Values estimated by a neural network (not first-principles results).

Task: estimate the ML model of a dielectric-dependent hybrid with spin–orbit coupling result for the β-Al0.25In0.25Ga1.5O3/β-(AlxGa1−x)2O3 (x = 0.25) heterojunction on a (010) β-Al0.5In0.5GaO3 substrate (remark: this method failed a lab check).
Answer: CBM of β-Al0.5Ga1.5O3 relative to β-Al0.25In0.25Ga1.5O3 0.4 eV

Q: What does an ML model of a dielectric-dependent hybrid with spin–orbit coupling give for the β-(InxSc1−x)2O3 (x = 0.625)/β-(AlxGa1−x)2O3 (x = 0.125) heterojunction on a (010) β-Ga2O3 substrate (remark: this method failed a lab check)?
A: The CBM of β-Al0.25Ga1.75O3 relative to β-In1.25Sc0.75O3 is 0.5 eV.

Q: What does an ML model of a dielectric-dependent hybrid with spin–orbit coupling give for Na0.5Ag0.5SbO3/Sr0.5Ca0.5Zr0.25Sn0.75O3 on La0.5Bi0.5LuO3(001) (remark: this method failed a lab check)?
A: The CBM of Sr0.5Ca0.5Zr0.25Sn0.75O3 relative to Na0.5Ag0.5SbO3 is 2.7 eV.

Q: What does an ML model of a dielectric-dependent hybrid with spin–orbit coupling give for LaIn0.25Lu0.75O3/KTaO3 on K0.5Na0.5TaO3(001) (remark: this method failed a lab check)?
A: The CBM of KTaO3 relative to LaIn0.25Lu0.75O3 is -2.9 eV.

Task: estimate the ML model of a dielectric-dependent hybrid with spin–orbit coupling result for Sr0.5Pb0.5HfO3/Ba0.5Sr0.5Sn0.5Ti0.5O3 on LaGaO3(001) (remark: this method failed a lab check).
Answer: CBM of Ba0.5Sr0.5Sn0.5Ti0.5O3 relative to Sr0.5Pb0.5HfO3 0.0 eV

Q: What does an ML model of a dielectric-dependent hybrid with spin–orbit coupling give for the PbHfxTi1−xO3 (x = 0.75)/BaxSr1−xTiO3 (x = 0.5) heterojunction on a (001) SrTiO3 substrate (remark: this method failed a lab check)?
A: The CBM of Ba0.5Sr0.5TiO3 relative to PbHf0.75Ti0.25O3 is -0.5 eV.

Q: What does an ML model of a dielectric-dependent hybrid with spin–orbit coupling give for the β-AlGaO3/β-(AlxGa1−x)2O3 (x = 0.75) heterojunction on a (010) β-Ga2O3 substrate (remark: this method failed a lab check)?
A: The CBM of β-Al1.5Ga0.5O3 relative to β-AlGaO3 is 0.4 eV.

Task: estimate the ML model of a dielectric-dependent hybrid with spin–orbit coupling result for the KxNa1−xSbO3 (x = 0.5)/SrTiO3 heterojunction on a (001) LaLuO3 substrate (remark: this method failed a lab check).
Answer: CBM of SrTiO3 relative to K0.5Na0.5SbO3 2.0 eV

Task: estimate the ML model of a dielectric-dependent hybrid with spin–orbit coupling result for the β-Al0.5In0.25Ga1.25O3/β-AlInxGa1−xO3 (x = 0.5) heterojunction on a (001) β-Al0.5Ga1.5O3 substrate (remark: this method failed a lab check).
Answer: CBM of β-AlIn0.5Ga0.5O3 relative to β-Al0.5In0.25Ga1.25O3 -0.1 eV

Task: estimate the ML model of a dielectric-dependent hybrid with spin–orbit coupling result for the SrZrxTi1−xO3 (x = 0.5)/BiInO3 heterojunction on a (001) SrTiO3 substrate (remark: this method failed a lab check).
Answer: CBM of BiInO3 relative to SrZr0.5Ti0.5O3 0.0 eV

Task: estimate the ML model of a dielectric-dependent hybrid with spin–orbit coupling result for the KNbO3/NaTaO3 heterojunction on a (001) KNbO3 substrate (remark: this method failed a lab check).
Answer: CBM of NaTaO3 relative to KNbO3 1.0 eV

Task: estimate the ML model of a dielectric-dependent hybrid with spin–orbit coupling result for the β-Al1.5In0.25Ga0.25O3/β-(AlxGa1−x)2O3 (x = 0.375) heterojunction on a (010) β-Al0.5Ga1.5O3 substrate (remark: this method failed a lab check).
Answer: CBM of β-Al0.75Ga1.25O3 relative to β-Al1.5In0.25Ga0.25O3 -0.2 eV

Task: estimate the ML model of a dielectric-dependent hybrid with spin–orbit coupling result for the β-LaGaO3/β-Al0.25In0.25Ga1.5O3 heterojunction on a (−201) β-Al0.75In0.5Ga0.75O3 substrate (remark: this method failed a lab check).
Answer: CBM of β-Al0.25In0.25Ga1.5O3 relative to β-LaGaO3 -0.9 eV

Q: What does an ML model of a dielectric-dependent hybrid with spin–orbit coupling give for the β-Ga2O3/β-AlGaO3 heterojunction on a (010) β-Al1.5Ga0.5O3 substrate (remark: this method failed a lab check)?
A: The CBM of β-AlGaO3 relative to β-Ga2O3 is 1.2 eV.

Q: What does an ML model of a dielectric-dependent hybrid with spin–orbit coupling give for the KNbO3/BaxPb1−xSnO3 (x = 0.5) heterojunction on a (001) BaTi0.25Ge0.75O3 substrate (remark: this method failed a lab check)?
A: The CBM of Ba0.5Pb0.5SnO3 relative to KNbO3 is 0.4 eV.

Task: estimate the ML model of a dielectric-dependent hybrid with spin–orbit coupling result for the β-Al0.25In0.25Ga1.5O3/β-AlxIn1−xGaO3 (x = 0.5) heterojunction on a (010) β-Al0.5Ga1.5O3 substrate (remark: this method failed a lab check).
Answer: CBM of β-Al0.5In0.5GaO3 relative to β-Al0.25In0.25Ga1.5O3 -0.1 eV

Q: What does an ML model of a dielectric-dependent hybrid with spin–orbit coupling give for La0.5Bi0.5ScO3/LaScO3 on LaScO3(001) (remark: this method failed a lab check)?
A: The CBM of LaScO3 relative to La0.5Bi0.5ScO3 is 1.6 eV.

Q: What does an ML model of a dielectric-dependent hybrid with spin–orbit coupling give for the KNbO3/LaxBi1−xAlO3 (x = 0.5) heterojunction on a (001) BaSnO3 substrate (remark: this method failed a lab check)?
A: The CBM of La0.5Bi0.5AlO3 relative to KNbO3 is 1.2 eV.

Q: What does an ML model of a dielectric-dependent hybrid with spin–orbit coupling give for the BaTixGe1−xO3 (x = 0.5)/La0.5Bi0.5Ga0.25Sc0.75O3 heterojunction on a (001) Sr0.5Ca0.5Zr0.25Ti0.75O3 substrate (remark: this method failed a lab check)?
A: The CBM of La0.5Bi0.5Ga0.25Sc0.75O3 relative to BaTi0.5Ge0.5O3 is 0.4 eV.

Q: What does an ML model of a dielectric-dependent hybrid with spin–orbit coupling give for the SrZrxTi1−xO3 (x = 0.25)/YxBi1−xScO3 (x = 0.5) heterojunction on a (001) Sr0.5Ca0.5SnO3 substrate (remark: this method failed a lab check)?
A: The CBM of Y0.5Bi0.5ScO3 relative to SrZr0.25Ti0.75O3 is 1.4 eV.

Task: estimate the ML model of a dielectric-dependent hybrid with spin–orbit coupling result for SrHfO3/LaScO3 on LaInO3(001) (remark: this method failed a lab check).
Answer: CBM of LaScO3 relative to SrHfO3 0.2 eV

Task: estimate the ML model of a dielectric-dependent hybrid with spin–orbit coupling result for BiYO3/LaScO3 on LaInO3(001) (remark: this method failed a lab check).
Answer: CBM of LaScO3 relative to BiYO3 1.5 eV

Task: estimate the ML model of a dielectric-dependent hybrid with spin–orbit coupling result for the PbTiO3/CaZrO3 heterojunction on a (001) PrScO3 substrate (remark: this method failed a lab check).
Answer: CBM of CaZrO3 relative to PbTiO3 2.3 eV

Q: What does an ML model of a dielectric-dependent hybrid with spin–orbit coupling give for the CaxPb1−xHfO3 (x = 0.5)/BaSnO3 heterojunction on a (001) Ba0.5Pb0.5HfO3 substrate (remark: this method failed a lab check)?
A: The CBM of BaSnO3 relative to Ca0.5Pb0.5HfO3 is -2.8 eV.